Surrogate-model predictions

MoSi2-type TaNi2(001)/monoclinic As2S3(010) interface by estimated r2SCAN+rVV10 (remark: this method failed a lab check: work of separation) → work of separation 2.35 J/m²
perovskite YCrO3(110)/hexagonal CaIn2P2(0001) interface by estimated r2SCAN+rVV10 → work of separation 1.25 J/m²
Ag(001) on β-YF3-type YF3(001) by estimated r2SCAN+rVV10 (remark: this method failed a lab check: a work of adhesion's change between two substrates) → work of separation 0.55 J/m²
Au(001) on MoN-terminated δ-MoN-type MoN(11−20) by estimated r2SCAN+rVV10 (remark: this method has passed no lab check, and failed one on pairs that react) → work of separation 2.56 J/m²
face-centered cubic Ag(100)/trigonal CaI2(0001) interface by estimated r2SCAN+rVV10 (remark: this method failed a lab check: work of separation) → work of separation 0.32 J/m²
cubic ZrRh3(111)/trigonal SnS2(0001) interface by estimated r2SCAN+rVV10 (remark: this method failed a lab check: work of separation) → work of separation 2.16 J/m²
trigonal PtSe2(0001)/hexagonal Nd(0001) interface by estimated r2SCAN+rVV10 → work of separation 2.42 J/m²
Immm V3B4(001) on R-3m Ti5Al2C3(0001) by estimated r2SCAN+rVV10 → work of separation 4.31 J/m²